ML estimates for possibly hypothetical materials (not simulated directly):

Task: estimate the ML-DFT-r2SCAN result for Sc₄AuZn₃ (I4/m) (remark: probably metallic, and in good metals electrons carry most of the heat).
Answer: minimum lattice thermal conductivity 0.81 W/(m K)

Q: What does ML-r²SCAN+rVV10 give for SrCo₂P₂S₆ (P-1)?
A: The minimum lattice thermal conductivity is 0.65 W/(m K).